Estimates from a network trained on simulations for materials that may not exist.

[ML-DFT (r2SCAN)] GaBP2 (P3m1, trigonal): elastic shear modulus = 87 GPa
[ML-r2SCAN+rVV10] amorphous silicon lanthanum oxynitride (Si0.91La0.09O0.977N0.652) (remark: a learned potential made the glass): formation energy = -2.19 eV/atom
[ML-DFT (r2SCAN)] Os/AlGaSb2(110) interface: interfacial energy γ = 1.44 J m⁻²
[ML-DFT (r2SCAN)] GaNb2V2N3 (P6_3/mmc, hexagonal), neutral Va_N, N-rich growth conditions: ΔE_f = 2.20 eV
[ML-r2SCAN+rVV10 with HSE06 band edges] Fm-3m KF(100) on I41/amd HfSiO4(100): valence band discontinuity ΔE_v (positive if higher in KF) = -1.43 eV
[an ML model of a learned potential] amorphous As0.36S0.29Ge0.17Si0.11Se0.07: mass density = 3.48 g/cm^3
[ML-DFT (r2SCAN)] amorphous SiO2/HfO2 interface modified by an oxide layer of 75 at.% Mg and 25 at.% Pr on a cation basis (remark: a learned potential made the glass; this method failed a lab check; the HfO2 is largely crystalline): threshold-voltage change (ΔV_TH) = -0.435 V
[ML-r2SCAN+rVV10] cubic RbF(100) on top of monoclinic TaON(100) (remark: this method failed a lab check): work of separation per unit area = 0.44 J m⁻²